ML-RPBE gives a (001)-oriented orthorhombic BaSrZnGa2 surface in Immm a *OH adsorption energy ΔE from RPBE of -1.51 eV.
ML-RPBE gives a (110)-oriented monoclinic FeC6O2N6H8 surface in C2/m a *CO adsorption energy ΔE from RPBE of -0.28 eV.
an ML model of the study of adsorption in HSE06+D4 (starting from r2SCAN's structures) predicts that a (100)-oriented orthorhombic TiWB2 surface in Amm2 has an adsorption energy E_ads of OH calculated using HSE06 with the D4 dispersion correction of -2.19 eV.
ML-r²SCAN gives the (100) surface of Al2CuO4 in Fd-3m a r²SCAN adsorption energy of F of 0.01 eV.
ML-r²SCAN gives a (301)-oriented tetragonal VCo4Ge3 surface in I4/mmm an adsorption energy of CO calculated with the r²SCAN functional of -1.99 eV.
ML-r²SCAN gives a (111)-oriented monoclinic Ni5CdB4 surface in C2/m a r²SCAN adsorption energy of F of -1.22 eV.
ML-RPBE predicts that a (20-23)-oriented hexagonal SrNi3Ge2 surface in P63/mmc has an E_ad of N using RPBE of 0.01 eV.
ML-r²SCAN predicts that the (001) surface of Al2V15Mo12PdW6 in C2/m has an adsorption energy of CH3 calculated with the r²SCAN functional of 0.06 eV.
ML-RPBE gives a (111)-oriented cubic Nb3Cd2N surface in P4132 a *CH3 adsorption energy ΔE from RPBE of -0.09 eV.
an ML model of the study of adsorption in HSE06+D4 (starting from r2SCAN's structures) predicts that the (10-10) surface of Ta4InC2S in P-6m2 has a HSE06-D4 E_ad of S of -2.31 eV.
an ML model of the study of adsorption in HSE06 (starting from r2SCAN's structures) predicts that the (211) surface of NiIrPt3 in I4/mcm has an O adsorption energy (HSE06) of 0.58 eV.
ML-RPBE gives a (114)-oriented tetragonal ScFe2Si2 surface in I4/mmm a *CO adsorption energy ΔE from RPBE of -1.28 eV.
ML-RPBE gives a (11-2)-oriented monoclinic Pd4Pt5Zn2 surface in C2/m a *CH3 adsorption energy ΔE from RPBE of 0.82 eV.
an ML model of the study of adsorption in HSE06 (starting from r2SCAN's structures) predicts that a (001)-oriented tetragonal ZrSiSb surface in P4/nmm has an O adsorption energy (HSE06) of 0.26 eV.
ML-RPBE predicts that a (111)-oriented cubic CaCu4Ni surface in F-43m has an E_ad of H using RPBE of -0.49 eV.
ML-RPBE predicts that the (01-12) surface of Ta3MoIr2 in P-3m1 has a *CO adsorption energy ΔE from RPBE of -1.91 eV.
ML-RPBE gives a (011)-oriented orthorhombic SiNi3Hg3Ir surface in Ima2 an E_ad of H using RPBE of -0.33 eV.
ML-RPBE predicts that the (10-12) surface of Hf in P63/mmc has an E_ad of H using RPBE of -0.86 eV.
ML-RPBE predicts that the (100) surface of ScNbFe in Amm2 has an E_ad of O using RPBE of -2.81 eV.
ML-RPBE predicts that a (01-12)-oriented trigonal WFeBi2 surface in P3m1 has an E_ad of O using RPBE of 0.11 eV.
an ML model of the study of adsorption in HSE06+D4 (starting from r2SCAN's structures) predicts that a (10-11)-oriented rhombohedral Ba2CaIn14Ru2 surface in R-3m has a HSE06-D4 E_ad of H of -0.47 eV.
an ML model of the study of adsorption in HSE06 (starting from r2SCAN+rVV10's structures) predicts that a (210)-oriented orthorhombic PtIrP surface in Pnma has a H adsorption energy (HSE06) of -0.70 eV.
ML-RPBE gives a (112)-oriented tetragonal TbPd2Al2 surface in I4/mmm a *CH3 adsorption energy ΔE from RPBE of 0.51 eV.
ML-RPBE gives a (001)-oriented orthorhombic ScPt2Si surface in Cmcm an E_ad of N using RPBE of -0.22 eV.
ML-BEEF-vdW, on RPBE's structures gives a (111)-oriented cubic Sc3Pd20Ge6 surface in Fm-3m a ΔE_ads of H* (DFT, BEEF-vdW) of -0.29 eV.
ML-r²SCAN gives a (110)-oriented orthorhombic Pd3V2O8 surface in Cmce a r²SCAN adsorption energy of S of 0.11 eV.
ML-r²SCAN predicts that a (11-20)-oriented rhombohedral Tl2CuZnScSe4 surface in R3m has an adsorption energy of CO calculated with the r²SCAN functional of -0.69 eV.
ML-RPBE gives a (130)-oriented orthorhombic Zr4Ge5As surface in Cmcm an E_ad of H using RPBE of -0.23 eV.
ML-BEEF-vdW, on RPBE's structures gives the (01-12) surface of ScTi2Co9 in R-3m a ΔE_ads of H* (DFT, BEEF-vdW) of -0.72 eV.
ML-RPBE gives a (010)-oriented orthorhombic TiIrHf2 surface in Pmmn an E_ad of H using RPBE of -0.92 eV.
ML-RPBE gives a (112)-oriented tetragonal Pt2ZrSe4 surface in P4mm an E_ad of N using RPBE of 1.01 eV.
ML-r²SCAN gives a (001)-oriented orthorhombic Sr4CaMg3 surface in Pmmm a r²SCAN adsorption energy of Cl of -3.10 eV.